These calculated values have been blurred a little, so none is exact

Q: What does approximate HSE06 give for substitutional hafnium on the aluminum sublattice beside calcium substituting for aluminum in wurtzite AlN?
A: The equilibrium binding energy at the valence band's top is 0.05 eV.

Q: What does approximate HSE06 give for the Sn_Si-F_i pair in silicon?
A: The neutral complex dissociation energy is -0.08 eV.

Q: What does approximate HSE06 give for a nearest-neighbor pair of substitutional zirconium on the hafnium sublattice and a F_O substitution in monoclinic HfO2?
A: The binding energy (positive if they attract) (Fermi level at mid-gap) is -0.24 eV.

Q: What does approximate HSE06 give for a complex of the H interstitial and a vacancy left by a missing O atom at nearest-neighbour separation in monoclinic ZrO2 (P21/c)?
A: The binding energy for v_O(0) + H_i(-1) → v_O–H_i(-1) is 1.05 eV.

Q: What does approximate HSE06 give for C substituting for O in the first coordination shell of the Ge-on-Al substitution in α-Al2O3 (remark: C_O–Ge_Al(+7) can rearrange into a lower defect; C_O–Ge_Al(+7) is lower with its parts further apart; C_O–Ge_Al(+7) may not be converged; the host may rearrange around C_O–Ge_Al(+7); C_O(+6) may not be converged)?
A: The association energy for C_O(+6) + Ge_Al(+1) → C_O–Ge_Al(+7) is -2.7 eV.

Q: What does approximate HSE06 give for an As atom occupying a Si site next to N on the C site in 4H-SiC (P63mc)?
A: The Fermi-level-dependent binding energy at the conduction band's bottom is 1.54 eV.